Surrogate-model predictions for materials that may not exist (not calculations):

ML-HSE06 + spin-orbit coupling run on Si0.65625Ge0.34375/Hg0.3125Zn0.6875S0.875Se0.125 heterojunction, (001) orientation, at the in-plane lattice constant of Si (remark: this method failed a lab check) finished: conduction band offset (Hg0.3125Zn0.6875S0.875Se0.125 relative to Si0.65625Ge0.34375) = -0.24 eV
ML-HSE06 + spin-orbit coupling run on In0.375Ga0.625As/In0.5Al0.5As0.0625P0.9375 on InP(001) (remark: this method failed a lab check) finished: conduction band offset (In0.5Al0.5As0.0625P0.9375 relative to In0.375Ga0.625As) = 0.64 eV
ML-HSE06 + spin-orbit coupling run on InAs0.8125P0.1875/In0.375Al0.625As heterojunction, (001) orientation, at the in-plane lattice constant of GaSb (remark: this method failed a lab check) finished: conduction band offset (In0.375Al0.625As relative to InAs0.8125P0.1875) = 0.69 eV
ML-HSE06 + spin-orbit coupling run on In0.5625Ga0.4375As0.9375P0.0625/GaSb on Zn0.125Cd0.875Se(001) (remark: this method failed a lab check) finished: conduction band offset (GaSb relative to In0.5625Ga0.4375As0.9375P0.0625) = 0.84 eV
ML-HSE06 + spin-orbit coupling run on Al0.8125Ga0.1875As/Si0.03125Ge0.96875 heterojunction, (001) orientation, at the in-plane lattice constant of Si0.25Ge0.75 (remark: this method failed a lab check) finished: conduction band offset (Si0.03125Ge0.96875 relative to Al0.8125Ga0.1875As) = -0.01 eV
ML-HSE06 + spin-orbit coupling run on Mg0.375Zn0.625O/Mg0.125Cd0.125Zn0.75O heterojunction, (0001) orientation, at the in-plane lattice constant of ZnO (remark: this method failed a lab check) finished: conduction band offset (Mg0.125Cd0.125Zn0.75O relative to Mg0.375Zn0.625O) = -0.69 eV
ML-HSE06 + spin-orbit coupling run on AlAs0.1875P0.8125/GaAs0.9375P0.0625 on InP(001) (remark: this method failed a lab check) finished: conduction band offset (GaAs0.9375P0.0625 relative to AlAs0.1875P0.8125) = -0.02 eV
ML-HSE06 + spin-orbit coupling run on In0.5Ga0.5P/In0.5625Al0.0625Ga0.375P heterojunction, (001) orientation, at the in-plane lattice constant of InP (remark: this method failed a lab check) finished: conduction band offset (In0.5625Al0.0625Ga0.375P relative to In0.5Ga0.5P) = 0.01 eV
ML-HSE06 + spin-orbit coupling run on In0.75Ga0.25As0.375P0.625/AlAs0.3125P0.6875 on In0.125Ga0.875P(110) (remark: this method failed a lab check) finished: conduction band offset (AlAs0.3125P0.6875 relative to In0.75Ga0.25As0.375P0.625) = 0.14 eV
ML-HSE06 + spin-orbit coupling run on GaAs0.1875P0.8125/AlP heterojunction, (110) orientation, at the in-plane lattice constant of In0.1875Ga0.8125As (remark: this method failed a lab check) finished: conduction band offset (AlP relative to GaAs0.1875P0.8125) = -0.18 eV
ML-HSE06 + spin-orbit coupling run on InAs0.375P0.625/In0.1875Al0.8125As0.5Sb0.5 heterojunction, (001) orientation, at the in-plane lattice constant of GaSb (remark: this method failed a lab check) finished: conduction band offset (In0.1875Al0.8125As0.5Sb0.5 relative to InAs0.375P0.625) = 0.91 eV
ML-HSE06 + spin-orbit coupling run on In0.75Ga0.25As/GaAs0.3125Sb0.6875 heterojunction, (001) orientation, at the in-plane lattice constant of AlSb (remark: this method failed a lab check) finished: conduction band offset (GaAs0.3125Sb0.6875 relative to In0.75Ga0.25As) = 0.50 eV